Machine-learning estimates, not calculations

[ML-estimated HSE06] monoclinic ZrO2, Sn on the Zr site beside Nb on the Zr site: binding energy for E_F pinned at the conduction band's bottom = -0.23 eV
[ML-HSE06] β-Si3N4, Ti interstitial [+4]: long-range migration barrier = 0.53 eV